Surrogate-model predictions

A nearest-neighbor pair of tantalum replacing a silicon atom and lithium substituting for silicon in β-Si3N4 was studied in ML-estimated HSE06 (remark: shallow levels aren't counted), where its -1/-2 thermodynamic level (from VBM) equals 1.96 eV.
Within ML-HSE06, B on Ge's site next to interstitial C in diamond-cubic Ge (remark: shallow levels aren't counted) is found to have a 0/-1 level, VBM-referenced of 0.52 eV.
Within estimated HSE06, Be at an Al site next to a Cu_Al substitution in rhombohedral LaAlO3 (remark: shallow levels aren't counted) is found to have a thermodynamic -2/-3 level above the valence band of 3.12 eV.
Within ML-HSE06, Cd on Ga's site next to Sn on In's site in InGaZnO4 in P2/m (an ordered alloy) (remark: shallow levels aren't counted) is found to have a ε(+1/0) above the valence band maximum of 0.34 eV.
Within ML-HSE06, the As_O-Ba_Zr pair in monoclinic ZrO2 in P21/c (remark: shallow levels aren't counted) is found to have a ε(+1/-1) referenced to the valence band edge of 2.69 eV.
Within surrogate HSE06, a complex of a Ni_Ga substitution and a Zn_Ga substitution in zinc-blende GaAs (remark: shallow levels aren't counted) is found to have a transition level above valence band (-1/-2) of 0.47 eV.
Interstitial F immediately neighbouring an extra K atom between lattice sites in wurtzite ZnO was studied in estimated HSE06 (remark: shallow levels aren't counted), where its +1/0 ionization level above the VBM equals 0.17 eV.
The C_B-Cd_B complex in BN in F-43m was studied in ML-estimated HSE06 (remark: shallow levels aren't counted), where its 0/-2 ionization level above the VBM equals 5.53 eV.
A complex of Na in place of one Hf atom and a Ti atom occupying a Hf site in monoclinic HfO2 was studied in estimated HSE06 (remark: shallow levels aren't counted), where its ε(-3/-4) referenced to the valence band edge equals 4.68 eV.
Within ML-estimated HSE06, the Ba_Al-F_O pair in θ-Al2O3 (remark: shallow levels aren't counted) is found to have a 0/-2 ionization level above the VBM of 6.24 eV.
A complex of Ga substituting for Ca and a Na interstitial in fluorite CaF2 was studied in ML-estimated HSE06 (remark: shallow levels aren't counted), where its E(+2/0) − E_VBM equals 6.67 eV.
A single Co interstitial as a nearest neighbour of a single Co interstitial in diamond cubic Si in Fd-3m was studied in ML-estimated HSE06 (remark: shallow levels aren't counted), where its energy of the +2/+1 transition above the valence band top equals 0.64 eV.
Substitutional Ti on the Mo site and a single Ca atom replacing Mo on neighbouring sites in 2H-MoS2 was studied in surrogate HSE06 (remark: shallow levels aren't counted), where its transition level above valence band (-2/-3) equals 1.38 eV.
A nearest-neighbor pair of Y substituting for Hf and substitutional In on the Hf sublattice in HfZrO4 in Pc (an ordered alloy) was studied in estimated HSE06 (remark: shallow levels aren't counted), where its transition level above valence band (+1/0) equals 0.52 eV.
Within surrogate HSE06, the Y_Sn-Zn_Sn pair in litharge-type SnO (remark: shallow levels aren't counted) is found to have a location of ε(+1/0) above the valence band edge of 0.15 eV.
The Ba_C-Cu_i pair in 4H-SiC in P63mc was studied in ML-predicted HSE06 (remark: shallow levels aren't counted), where its thermodynamic charge transition level (0/-1) from the valence band equals 1.93 eV.
Br on O's site next to a vacancy of Ga in β-Ga2O3 in C2/m was studied in estimated HSE06 (remark: shallow levels aren't counted), where its location of ε(0/-1) above the valence band edge equals 2.01 eV.
Within ML-predicted HSE06, the Ta_Ga-Zn_Ga pair in CuAu-I ordered InGaAs2 (an ordered alloy) (remark: shallow levels aren't counted) is found to have a location of ε(+1/0) above the valence band edge of 0.63 eV.
The N_O substitutional defect in the first coordination shell of a single Sr atom replacing Sc in cubic Sc2O3 was studied in estimated HSE06 (remark: shallow levels aren't counted), where its transition level for 0/-1 relative to the VBM equals 2.39 eV.
The 1NN complex of a vacant O site with the Co interstitial in anatase TiO2 was studied in ML-estimated HSE06 (remark: shallow levels aren't counted), where its ε(+5/+4) referenced to the valence band edge equals 1.37 eV.
Ge on Mg's site next to Hf on Mg's site in B1 MgO was studied in estimated HSE06 (remark: shallow levels aren't counted), where its ε(+4/+2) − E_V equals 3.29 eV.
Ba on In's site next to F on O's site in bixbyite In2O3 in Ia-3 was studied in ML-HSE06 (remark: shallow levels aren't counted), where its +1/0 level relative to the VBM equals 0.49 eV.
Substitutional Lu on the Be sublattice beside substitutional In on the Be sublattice in wurtzite BeO was studied in ML-HSE06 (remark: shallow levels aren't counted), where its ε(+2/0) − E_V equals 6.34 eV.
Within ML-estimated HSE06, the first-neighbour pair formed by a single Be interstitial and I at a site normally held by As in zinc-blende AlAs (remark: shallow levels aren't counted) is found to have a +4/+2 level relative to the VBM of 0.15 eV.